Surrogate-model predictions

4H-SiC in P63mc, (Cl(Si) + Cl(C)) complex / ML-estimated HSE06 / binding energy (positive if they attract) (Fermi level at the valence band's top): -2 eV
baddeleyite (ZrO2), (Ge(Zr) + Ba(Zr)) complex / ML-predicted HSE06 / binding energy (positive if they attract) (between neutral defects): 1.46 eV